Read every value below as a machine-learned estimate of what the stated method would give, not as a calculation or measurement. Some random noise has been added.

Here the binding energy (separated minus paired, all defects neutral) for silicon containing substitutional Pt and interstitial Na as nearest neighbours is given by ML-estimated HSE06 as about 1.0 eV.
For silicon containing Al on a host lattice site and one Ge atom in place of a host Si atom as nearest neighbours, ML-estimated HSE06 gives the defect-pair binding energy (all species neutral, positive for attraction) as 0.3 eV.
The ML-estimated HSE06 functional places the binding energy (cost of moving the two defects far apart, all species neutral) for one Mn atom in place of a host Si atom immediately neighbouring F at an interstitial site in silicon at 0.8 eV.
For the nearest-neighbour pair of a single Zr interstitial and substitutional Se on the Si site in SiGe, ordered as zinc blende (the real alloy is random), the ML-estimated HSE06 neutral-state binding energy is 1.4 eV.
System: W at an interstitial site added to a single SeV defect in Si (Fd-3m); functional: ML-estimated HSE06; attachment energy (one extra neutral interstitial joining a neutral cluster, positive if bound): 3.1 eV.
At the ML-estimated HSE06 level, the total binding energy for the vacancy-dopant cluster SeBiV in Si (remark: all defects neutral) is 4.93 eV.
Result for an extra Zr atom between lattice sites adjacent to one Na atom in an interstitial position in SiGe (F-43m) (remark: all defects neutral), ML-estimated HSE06 level, binding energy: 0.9 eV.
Q: What is the ML-estimated HSE06 incremental interstitial binding energy for the Cl interstitial attached to a single BeV defect in germanium (remark: all defects neutral)? A: about 3.4 eV.
Applied to a defect pair in SiGe with one Se atom in place of a host Si atom next to Ru on the Ge sublattice, ML-estimated HSE06 gives the pair binding energy (neutral charge states, negative if unbound) as 2.0 eV.
Within ML-estimated HSE06, the association energy (energy released on pairing, with all species neutral) for the first-neighbour pair formed by the Au_i defect and substitutional F on the Ge site in SiGe comes to about 3.8 eV.
ML-estimated HSE06 | an extra Co atom between lattice sites trapped by the vacancy-centred GaV cluster in Ge | trapping energy (energy released when the neutral cluster binds one more neutral interstitial) | about 3.5 eV
In the case of Fe occupying one Si site immediately neighbouring one Ag atom in place of a host Ge atom in SiGe, ordered as zinc blende (the real alloy is random), the neutral binding energy (referenced to the two isolated neutral defects, positive if pairing is favoured) from ML-estimated HSE06 is about 0.44 eV.
If you need the neutral-pair binding energy for Be at a site normally held by Si in the first coordination shell of the Cr_Si substitutional defect in silicon, ML-estimated HSE06 gives about 0.7 eV.
Question: For a cluster of four Ga substituted next to a vacancy in Ge after capturing the Ta_i defect, what is the trapping energy (energy released when the neutral cluster binds one more neutral interstitial) in ML-estimated HSE06? Answer: about 2.5 eV.
